Approximate values from a learned model for known or invented materials

Task: estimate the ML-DFT (r2SCAN) result for Pd3PtSb4 (Cm).
Answer: plasma frequency 5.02 eV

Q: What does ML-DFT (r2SCAN) give for VMo2Cr (F-43m)?
A: The plasma frequency is 5.96 eV.

Q: What does ML-DFT (r2SCAN) give for NbPN3 (Amm2)?
A: The plasma frequency is 2.45 eV.

Task: estimate the ML-DFT (r2SCAN) result for Al2Zn3Cr3Cu3Ni3Ir2 (Cmcm).
Answer: plasma frequency 2.36 eV

Task: estimate the ML-DFT (r2SCAN) result for Mn2Rh3 (I4/mmm).
Answer: plasma frequency 4.05 eV

Task: estimate the ML model of the bands' velocities (r2SCAN, with PBEsol's spin-orbit correction) result for La3HoSn2Bi12 (C2/m).
Answer: plasma energy in r2SCAN 3.55 eV

Task: estimate the ML-DFT (r2SCAN) result for Sc3CoLa2Si3 (P-62m).
Answer: plasma frequency 1.54 eV

Q: What does ML-DFT (r2SCAN) give for Zr2CrNbGe2 (Immm)?
A: The plasma frequency is 2.73 eV.

Q: What does ML-DFT (r2SCAN) give for Ca2Mg27ScO9 (C2/m)?
A: The plasma frequency is 3.64 eV.

Q: What does ML-DFT (r2SCAN) give for Ca2Mg3ZnIn8Sn2 (R-3m)?
A: The plasma frequency is 5.16 eV.

Q: What does ML-DFT (r2SCAN) give for ErSi4Tc3As3 (R-3m)?
A: The plasma frequency is 2.46 eV.

Task: estimate the ML-DFT (r2SCAN) result for C13Bi24 (R-3c).
Answer: plasma energy in r2SCAN 2.27 eV

Task: estimate the ML-DFT (r2SCAN) result for Y6Mn2Ga (Immm).
Answer: plasma frequency 1.44 eV

Task: estimate the ML-r2SCAN+rVV10 result for AsPSe3 (Pm-3m).
Answer: plasma frequency 4.36 eV

Q: What does ML-DFT (r2SCAN) give for Y6CuAg5 (Immm)?
A: The plasma frequency is 4.41 eV.

Task: estimate the ML-DFT (r2SCAN) result for Hf3LiTe (Cmcm).
Answer: plasma frequency 2.92 eV